## MgCd2TeSeS (C2/c)
ML-r²SCAN results
electronic permittivity by r2SCAN: 5.74

## Mg2MnO4 (Fd-3m)
ML-r²SCAN results
electronic permittivity by r2SCAN: 4.37

## La2SeO6 (P63)
ML-r2SCANh results
electronic permittivity: 3.76

## La4Bi2Te3 (P-3m1)
ML-r²SCAN results
electronic permittivity: 10.9

## Y2MgBe4S8 (P43212)
ML-r2SCAN and r2SCAN+rVV10 results
electronic permittivity: 5.62

## Sr9Ge3Se2O (P42/m)
ML-HSE results
electronic permittivity: 10.1

## Zr2GeO6 (P21)
ML-r²SCAN results
electronic permittivity: 4.55

## Ba3LiCaSbP2Br6 (P-1)
ML-r²SCAN results
electronic permittivity by r2SCAN: 4.45